Surrogate-model predictions

TiSe(10-10) grown on TaSi2(0001) | ML-estimated r2SCAN+rVV10 | work of separation 2.1 J/m²
Pd2B(010) grown on Co2Si(100) | ML-estimated r2SCAN+rVV10 | work of separation 4.2 J/m²
Y(0001) on top of B-terminated ZrB2(0001) | ML-estimated r2SCAN+rVV10 (remark: this method has passed no lab check, and failed one on pairs that react) | work of separation 5.3 J/m²
ThN(111) grown on TiB2(10-12) | ML-estimated r2SCAN+rVV10 | work of separation 3.4 J/m²
ScSe(100) grown on SrRuO3(010) | ML-estimated r2SCAN+rVV10 | work of separation 4.3 J/m²
Ta2B(101) grown on InTe(111) | ML-estimated r2SCAN+rVV10 | work of separation 2.5 J/m²
Ir2P(100) grown on Ir3Si(001) | ML-estimated r2SCAN+rVV10 | work of separation 5.3 J/m²
triclinic HfZrO4(101) [baddeleyite (-101)] grown on BaO2(110) | ML-estimated r2SCAN+rVV10 | work of separation 1.2 J/m²
Er(10-11) grown on SrSn(010) | ML-estimated r2SCAN+rVV10 | work of separation 1.2 J/m²
Fm-3m InTe(100) on I4/mcm Fe2B(101) | ML-estimated r2SCAN+rVV10 | work of separation 1.6 J/m²
Pm-3n Mo3Si(110) on Fm-3m Al(110) | ML-estimated r2SCAN+rVV10 | work of separation 4.7 J/m²
PtTe(0001) grown on SrTl(100) | ML-estimated r2SCAN+rVV10 | work of separation 1.6 J/m²
Ca(111) on top of OsO2(101) | ML-estimated r2SCAN+rVV10 (remark: this method has passed no lab check, and failed one on pairs that react) | work of separation 3.1 J/m²
Ba4As2O(110) grown on Li2CN2(100) | ML-estimated r2SCAN+rVV10 | work of separation 0.2 J/m²
Al(001) on HfO2(110) (polar orthorhombic hafnia structure) | ML-estimated r2SCAN+rVV10 (remark: this method failed a lab check: a work of adhesion's change between two substrates) | work of separation 1.6 J/m²
SrSn(111) grown on Au(111) | ML-estimated r2SCAN+rVV10 | work of separation 1.8 J/m²
Co2Al9(101) grown on PdCoO2(01-12) | ML-estimated r2SCAN+rVV10 | work of separation 2.8 J/m²
Cu3NbSe4(110) grown on CaTiO3(001) | ML-estimated r2SCAN+rVV10 | work of separation 0.8 J/m²
P4/mbm Hf3Si2(111) on P4/mmm MnIr(112) | ML-estimated r2SCAN+rVV10 | work of separation 4 J/m²
Cu3Al(100) grown on ZrTe(10-10) | ML-estimated r2SCAN+rVV10 | work of separation 1 J/m²
VH2(111) grown on LaRu2(110) | ML-estimated r2SCAN+rVV10 | work of separation 2.9 J/m²
P-3m1 SnSe2(0001) on P63mc ZnS(0001)A | ML-estimated r2SCAN+rVV10 | work of separation 0.2 J/m²
δ-NbN(100) grown on TiB(001) | ML-estimated r2SCAN+rVV10 | work of separation 4.9 J/m²
Ti2AlN(0001) grown on CaNb2O6(100) | ML-estimated r2SCAN+rVV10 (remark: this method failed a lab check: work of separation) | work of separation 0.5 J/m²
Si(110) grown on SrTiN2(001) | ML-estimated r2SCAN+rVV10 | work of separation 0.8 J/m²
Im-3m V(110) on Pm-3n Nb3Pt(110) | ML-estimated r2SCAN+rVV10 | work of separation 4.9 J/m²
C2/m CuAl(11-2) on R-3m SrCN2(11-20) | ML-estimated r2SCAN+rVV10 (remark: this method failed a lab check: work of separation) | work of separation 1.1 J/m²
YH2(110) grown on ZrB2(11-20) | ML-estimated r2SCAN+rVV10 | work of separation 2.1 J/m²
PtCoO2(0001) grown on TlBiS2(10-14) | ML-estimated r2SCAN+rVV10 (remark: this method failed a lab check: work of separation) | work of separation 3.1 J/m²
Fd-3m LaPt2(110) on I4/mcm Mo2B(211) | ML-estimated r2SCAN+rVV10 | work of separation 3.4 J/m²
TbZn(110) grown on GaAs(110) | ML-estimated r2SCAN+rVV10 (remark: this method failed a lab check: work of separation) | work of separation 1.8 J/m²
Ca(110) grown on rhombohedral MoS2(0001) | ML-estimated r2SCAN+rVV10 (remark: this method failed a lab check: work of separation) | work of separation 1.2 J/m²